# Estimates from a network trained on simulations for materials that may not exist (not first-principles results)

[ML-DFT-HSE06] Cs2AgYCl6 in Fm-3m: predicted band gap = 5.4 eV